Estimates for ideal, clean interfaces

{"compound": "film of FeNi(001) on Cr3C2(101)", "method": "ML-r2SCAN+rVV10", "ideal work of separation (W_sep) [J m-2]": 4.97}
{"compound": "Fm-3m ScS(100) on P-4m2 AlInAs2(100) [zincblende (110)]", "method": "ML-r2SCAN+rVV10", "remark": "this method failed a lab check: work of separation", "ideal work of separation (W_sep) [J m-2]": 0.71}
{"compound": "Fm-3m VH2(111) on Fm-3m ScS(100)", "method": "ML-r2SCAN+rVV10", "ideal work of separation (W_sep) [J m-2]": 1.09}
{"compound": "film of NbTe2(10-1) on MgSc2S4(100)", "method": "ML-r2SCAN+rVV10", "remark": "this method failed a lab check: work of separation", "ideal work of separation (W_sep) [J m-2]": 0.38}
{"compound": "film of ScPt(110) on Ba2ZnAs2(010)", "method": "ML-r2SCAN+rVV10", "remark": "this method failed a lab check: work of separation", "ideal work of separation (W_sep) [J m-2]": 0.94}
{"compound": "film of Ti2AlN(0001) on Sr2B2O5(100)", "method": "ML-r2SCAN+rVV10", "remark": "this method failed a lab check: work of separation", "ideal work of separation (W_sep) [J m-2]": 1.04}
{"compound": "Os(0001)/Pd2Si(10−11) interface", "method": "ML-r2SCAN+rVV10", "remark": "this method has passed no lab check, and failed one on pairs that react", "separation work [J m-2]": 3.6}
{"compound": "film of Pt2Si(101) on SnO2(110)", "method": "ML-r2SCAN+rVV10", "remark": "this method failed a lab check: work of separation", "ideal work of separation (W_sep) [J m-2]": 1.48}
{"compound": "Ir(111)/tetragonal zirconia-structured HfO2(001) interface", "method": "ML-r2SCAN+rVV10", "remark": "this method failed a lab check: a work of adhesion's change between two substrates", "separation work [J m-2]": 1.46}
{"compound": "film of Pd(110) on ZnSiO3(110)", "method": "ML-r2SCAN+rVV10", "remark": "this method failed a lab check: work of separation", "ideal work of separation (W_sep) [J m-2]": 1.24}
{"compound": "Ca(111)/NiSi2(111) interface", "method": "ML-r2SCAN+rVV10", "remark": "this method has passed no lab check, and failed one on pairs that react", "separation work [J m-2]": 2.71}
{"compound": "film of Co2MnSi(111) on Sr2NBr(0001)", "method": "ML-r2SCAN+rVV10", "remark": "this method failed a lab check: work of separation", "ideal work of separation (W_sep) [J m-2]": 0.64}
{"compound": "film of GeSb2Te4(0001) on ZnSiN2(010)", "method": "ML-r2SCAN+rVV10", "ideal work of separation (W_sep) [J m-2]": 0.45}
{"compound": "film of TiSe2(0001) on CsAgO(110)", "method": "ML-r2SCAN+rVV10", "remark": "this method failed a lab check: work of separation", "ideal work of separation (W_sep) [J m-2]": 0.4}
{"compound": "film of W2B(001) on SrO(100)", "method": "ML-r2SCAN+rVV10", "remark": "this method failed a lab check: work of separation", "ideal work of separation (W_sep) [J m-2]": 1.56}
{"compound": "film of TiSi2(001) [Fddd] on PdAs2(111)", "method": "ML-r2SCAN+rVV10", "ideal work of separation (W_sep) [J m-2]": 2.84}
{"compound": "P6/mmm ThIr5(0001) on I4/mcm V5Si3(101)", "method": "ML-r2SCAN+rVV10", "ideal work of separation (W_sep) [J m-2]": 6}
{"compound": "film of Be2C(111) on Ca2Sn(100)", "method": "ML-r2SCAN+rVV10", "ideal work of separation (W_sep) [J m-2]": 0.72}
{"compound": "film of fcc Co(110) on Pt2Ge(10-11)", "method": "ML-r2SCAN+rVV10", "ideal work of separation (W_sep) [J m-2]": 3.57}
{"compound": "film of NbTe2(20-1) on TiRe(110)", "method": "ML-r2SCAN+rVV10", "ideal work of separation (W_sep) [J m-2]": 2.16}
{"compound": "film of Ag(111) on ScCl3(0001)", "method": "ML-r2SCAN+rVV10", "remark": "this method failed a lab check: work of separation", "ideal work of separation (W_sep) [J m-2]": 0.33}
{"compound": "film of HfS2(0001) on CaCrO4(100)", "method": "ML-r2SCAN+rVV10", "ideal work of separation (W_sep) [J m-2]": 0.31}
{"compound": "Pnma PdGe(011) on I41/amd YSi2(101)", "method": "ML-r2SCAN+rVV10", "ideal work of separation (W_sep) [J m-2]": 1.93}
{"compound": "film of Tc(0001) on NbAu2(10-10)", "method": "ML-r2SCAN+rVV10", "ideal work of separation (W_sep) [J m-2]": 5.24}
{"compound": "RuAl(110)/PbWO4(101) interface", "method": "ML-r2SCAN+rVV10", "remark": "this method failed a lab check: a work of adhesion's change between two substrates", "separation work [J m-2]": 0.75}
{"compound": "Tl(0001) on WB(110) (α-MoB structure)", "method": "ML-r2SCAN+rVV10", "remark": "this method has passed no lab check, and failed one on pairs that react", "separation work [J m-2]": 1.46}
{"compound": "Ga(010)/Li2CO3(001) interface", "method": "ML-r2SCAN+rVV10", "remark": "this method failed a lab check: a work of adhesion's change between two substrates", "separation work [J m-2]": 0.28}
{"compound": "film of Ni(110) on HfSi(210)", "method": "ML-r2SCAN+rVV10", "ideal work of separation (W_sep) [J m-2]": 4.07}
{"compound": "P63/mmc Be(0001) on R-3m LiRhO2(10-14)", "method": "ML-r2SCAN+rVV10", "remark": "this method failed a lab check: work of separation", "ideal work of separation (W_sep) [J m-2]": 2.56}
{"compound": "film of CrO2(101) on InN(11-20)", "method": "ML-r2SCAN+rVV10", "remark": "this method failed a lab check: work of separation", "ideal work of separation (W_sep) [J m-2]": 1.51}
{"compound": "film of Pt(111) on Sn(101)", "method": "ML-r2SCAN+rVV10", "ideal work of separation (W_sep) [J m-2]": 3.27}
{"compound": "Fe(110)/RuB2(210) interface", "method": "ML-r2SCAN+rVV10", "remark": "this method has passed no lab check, and failed one on pairs that react", "separation work [J m-2]": 3.85}